Note: every value here is a machine-learned estimate of the named method's result; none was calculated or measured. Some random noise has been added.

Checked the surrogate r2SCAN work of separation (relaxed separated slabs minus the joined interface, per unit area, with the impurity on its preferred side) for CuPd(110) deposited over 1.4e15 atoms/cm² of Mn on monoclinic tungsten trioxide-type WO3(010) (remark: not checked against measurements) and got 1.8 J/m².
Note on the In(101)/Ta2C(0001) (anti-CdI2 structure) interface with 1.1e15 F atoms per square centimetre (remark: not checked against measurements): impurity-modified work of separation with surrogate r2SCAN is about 0.5 J/m².
The surrogate r2SCAN number for the film-substrate work of separation (including relaxation, with the impurity remaining on the surface where it is more stable) of Mg(0001) bonded to YF3(010) (β-YF3 structure) with 12.7 atoms/nm² of Cl in between (remark: not checked against measurements) is 0.4 J/m².
The value we adopt for the surrogate r2SCAN+rVV10 work of separation (relaxed separated slabs minus the joined interface, per unit area, with the impurity on its preferred side) of a film of Mo(110) on Si-ended CoSi(111) (FeSi structure) with Si impurities at 2.0e14 cm⁻² at the interface (remark: this method has passed no lab check, and failed one on pairs that react) is 4.2 J/m².
The surrogate r2SCAN+rVV10 prediction for the relaxed separation work of the W(110)-on-Nb2O5(111) (B-type pentoxide structure) interface carrying 12.9 atoms of Zr per square nanometre (remark: this method failed a lab check: a work of adhesion's change between two substrates) is 2.7 J/m2.
In this work, the relaxed work of adhesion for Pd(111) deposited over S impurities at 6.0e14 cm⁻² on TiO2(101) (rutile structure) (remark: this method failed a lab check: a work of adhesion's change between two substrates) at the surrogate r2SCAN+rVV10 level is 0.3 J/m².
Note on the La(111)/B-ended aluminium diboride-type ZrB2(0001) boundary decorated with 0.57 ML of S (remark: not checked against measurements): relaxed interfacial work of separation with surrogate r2SCAN is about 3.1 J/m².
For a system consisting of an interface holding F at an areal density of 10.2 nm^-2 between RuAl(110) and β-gallia-type Al2O3(100) (remark: this method failed a lab check: a work of adhesion's change between two substrates), the surrogate r2SCAN+rVV10 relaxed separation work is about 0.4 J/m2.
If surrogate r2SCAN is used for a film of Ni(001) on LiGaO2(010) (β-NaFeO2 structure) with a sheet density of 7.5e14 H atoms per cm² at the interface (remark: not checked against measurements), the resulting work of separation (relaxed, with the impurity staying on whichever surface gives the lower energy) is 1.2 J/m².
What does surrogate r2SCAN give for the relaxed separation work of the Al3Sc(111)/WSi-ended W5Si3-type W5Si3(110) interface with B at 1/2 monolayer coverage (remark: not checked against measurements)? about 2.8 J/m².
The table lists the surrogate r2SCAN interfacial work of separation for the Pd(001)/SrMoO3(110) (cubic perovskite structure) boundary decorated with 10.1 O atoms per square nanometre (remark: not checked against measurements) as 1.4 J/m².
In the case of a film of Cu(111) on NiSi(011) (MnP structure) with Cl at an areal density of 3.8 nm^-2 at the interface (remark: this method has passed no lab check, and failed one on pairs that react), the relaxed work of adhesion from surrogate r2SCAN+rVV10 is 0.9 J/m2.
With surrogate r2SCAN, the interfacial work of separation (both surfaces relaxed, impurity retained by the one that binds it more strongly) for Re(0001) deposited over 3/4 ML of S on YVO4(100) (zircon structure) (remark: not checked against measurements) is about 0.13 J/m2.
With surrogate r2SCAN+rVV10, the relaxed separation energy per unit area for the RuAl(110)/ruthenium diboride-type RuB2(210) interface with F at 6.0 atoms per nm² (remark: this method has passed no lab check, and failed one on pairs that react) is about 1.76 J/m².
The predicted relaxed film-substrate work of separation for a layer of Ag(111) on a substrate of α-cristobalite-type SiO2(111) with 9.5e14 atoms/cm² of Ti sandwiched between them (remark: this method failed a lab check: a work of adhesion's change between two substrates), using surrogate r2SCAN+rVV10, is 1.9 J/m².
Result for Mo(110) bonded to La2O3(0001) (A-type sesquioxide structure) with O at 6.5 atoms per nm² in between (remark: not checked against measurements), surrogate r2SCAN level, relaxed separation work: about 1.3 J/m2.
